Estimated by a model fitted to DFT

formula	method	work of separation [J/m²]
La2BiO2(103)/MnPt(110) interface	ML-estimated r2SCAN+rVV10	1.86